Output of a DFT surrogate for possibly hypothetical materials.

According to ML-r²SCAN+rVV10 with HSE06 band edges, Ga(010) on Hf-ended SrHfO3(101) (orthorhombic perovskite structure) has an electron barrier of 2.44 eV.
At the ML-r²SCAN level, a neutral Si vacancy defect (Vac_{Si}) in CaY₂Si₆ [P6/mmm] (Si-rich) shows a formation energy of -0.41 eV.